Nb₁₆CoSn₃AsC (I4mm) by ML-DFT-r2SCAN → R(633 nm) 58.5 %
Sc₄NbZn₃ (P4/mmm) by ML-DFT-r2SCAN → R(633 nm) 49.8 %
Y₅Ta₁₀Ga₂SnMo₁₂ (R3̄m) by ML-DFT-r2SCAN → R(633 nm) 56.7 %
Dy6ScTaTi3Pt2 (P-1) by ML-DFT-r2SCAN → R(633 nm) 56.3 %
Rh2ThGa (P4/mmm) by ML-DFT-r2SCAN → R(633 nm) 51.0 %
Ca₄Eu₂GaPd₃Pb₆ (Cmcm) by ML-DFT-r2SCAN → R(633 nm) 54.9 %
Pt₂AuAl₇ (P3m1) by ML-DFT-r2SCAN → R(633 nm) 74.2 %
ZrPd5In7 (Imm2) by ML-DFT-r2SCAN → R(633 nm) 57.4 %
La₃In₂Sn₇ (Cmmm) by ML-DFT-r2SCAN → R(633 nm) 63.9 %
Hf₃Mg₃Ga₄Pd₅Rh₅ (P6₃mc) by ML-DFT-r2SCAN → R(633 nm) 52.1 %
Nb₃Zn₃Co₈Ni₁₂ (P1̄) by ML-DFT-r2SCAN → R(633 nm) 62.7 %
La₃ZrGe₄ (Cmmm) by ML-r2SCAN+rVV10 → R(633 nm) 46.9 %
LaY₅Ag₄ (P4/mmm) by ML-DFT-r2SCAN → R(633 nm) 56.8 %
BaPtGeSi2 (I4mm) by ML-DFT-r2SCAN → R(633 nm) 48.3 %
NNi₂Al₉ (P6/mmm) by ML-DFT-r2SCAN → R(633 nm) 65.6 %
Ta₁₇Ti₂Co₃Ag₃Rh₃ (R3̄m) by ML-DFT-r2SCAN → R(633 nm) 60.0 %
Ba2Ni4Ca3Al (P-4m2) by ML-DFT-r2SCAN → R(633 nm) 55.1 %
Y₃Zn₄Al₂ (C2/m) by ML-DFT-r2SCAN → R(633 nm) 54.9 %
Sr₂YPd₃Sb₄ (P4̄m2) by ML-DFT-r2SCAN → R(633 nm) 35.8 %
FePd₄Ni₅ (P4/mmm) by ML-DFT-r2SCAN → R(633 nm) 70.8 %
RhIr₃Si₄ (Pm) by ML-DFT-r2SCAN → R(633 nm) 39.0 %
LaNb₄Bi (F4̄3m) by ML-DFT-r2SCAN → R(633 nm) 58.4 %
NaY₂Cu₂ (Cmc2₁) by ML-r2SCAN+rVV10 → R(633 nm) 62.8 %
V2ReTc3B8 (R3m) by ML-DFT-r2SCAN → R(633 nm) 59.3 %